Machine-learning estimates, not calculations

With ML-HSE06, we obtain for one Sr atom in place of a host Hf atom next to a single Zr vacancy in HfZrO4 (space group Pc) (an ordered alloy) an equilibrium binding energy at mid-gap of -0.68 eV.
Calculations on an As atom occupying a S site paired with N in place of one S atom in bulk 2H-WS2 with ML-HSE06 yield an energy released by the reaction As_S(0) + N_S(-1) → As_S–N_S(-1) of 0.18 eV.
Calculations on B on Al's site next to Re on Al's site in wurtzite AlN (space group P63mc) with estimated HSE06 yield a binding energy (positive if they attract) (Fermi level at the valence band's top) of -0.23 eV.
Calculations on the Sc_Zr-V_Zr complex in monoclinic ZrO2 with ML-estimated HSE06 yield a binding energy for E_F pinned at the host's own trapped hole's level of -0.36 eV.
Calculations on the As_Zn-Mg_Zn pair in InGaZnO4 (space group P2/m) (an ordered alloy) with ML-HSE06 yield a binding energy (positive if they attract) (As_Zn(+1) + Mg_Zn(0) → As_Zn–Mg_Zn(+1)) of 0.06 eV.
With estimated HSE06, we obtain for the Ge_Si-Ni_C complex in 4H-SiC a binding energy (positive if they attract) (Ge_Si(0) + Ni_C(0) → Ge_Si–Ni_C(0)) of 0.17 eV.
With ML-estimated HSE06, we obtain for zirconium on the indium site beside gallium in place of one phosphorus atom in zinc-blende InP a pair binding energy for a Fermi level at the valence band's top of -0.22 eV.
Calculations on a vanadium interstitial defect neighboring a Li interstitial defect in silicon with surrogate HSE yield a binding energy (($\mathrm{Li_{i}}$–$\mathrm{vanadium_{i}}$)[2+] formed from $\mathrm{Li_{i}}$[+] + $\mathrm{vanadium_{i}}$[+], isolated defects minus complex) of -0.05 eV.
With ML-HSE06, we obtain for a complex of an interstitial H atom and the N_i defect at nearest-neighbour separation in β-Ga2O3 a binding energy for all-neutral constituents of 2.8 eV.
With ML-estimated HSE06, we obtain for S on Se's site next to interstitial H in bulk 2H-WSe2 a neutral binding energy of 0.06 eV.
With ML-estimated HSE06, we obtain for a N atom at an interstitial site next to a N atom at an interstitial site in tetragonal SnO a binding energy associated with N_i(-1) + N_i(+1) → N_i–N_i(0) of 1.83 eV.
Calculations on Ga on the Si sublattice adjacent to Be occupying one Si site in orthorhombic Si2N2O with ML-estimated HSE06 yield a binding energy (positive if they attract) (Be_Si(0) + Ga_Si(0) → Be_Si–Ga_Si(0)) of 0.88 eV.